Estimates for ideal, clean interfaces

Task: estimate the ML-r2SCAN+rVV10 result for Fm-3m Pt(110) on P63/mmc MoSe2(0001) (remark: this method failed a lab check: work of separation).
Answer: work of separation (WoS) 1.6 J m-2

Task: estimate the ML-r2SCAN+rVV10 result for Pnma Ir2Si(100) on C2/m Gd3BiO3(100) (remark: this method failed a lab check: work of separation).
Answer: work of separation (WoS) 2.8 J m-2

Task: estimate the ML-r2SCAN+rVV10 result for a film of P2_1/c MoO2(010) on I4/mmm TiAl3(112).
Answer: work of separation (WoS) 2.8 J m-2

Q: What does ML-r2SCAN+rVV10 give for Fm-3m ThO2(110) on Fd-3m CoAl2O4(110)?
A: The work of separation (WoS) is 1.8 J m-2.